Estimates, from a fitted model

Columns: ML-estimated enthalpy of formation from the elements [eV atom⁻¹]; ML-estimated highest zone-centre phonon frequency [cm⁻¹]
Al$_{3}$Ce$_{5}$: -0.39 260
BaCr$_{2}$O$_{6.65}$S$_{0.35}$: -2.28 1100
Be$_{5}$Er: -0.20 730
ZnNbCl$_{7}$: -1.40 400
hexagonal Ca$_{5}$N$_{3}$ (#193): -0.88 490
Eu$_{2}$S$_{3}$: -2.18 280
VCa$_{2}$HO$_{5}$: -2.75 1900
FeIn$_{3}$Te$_{8}$: -0.27 200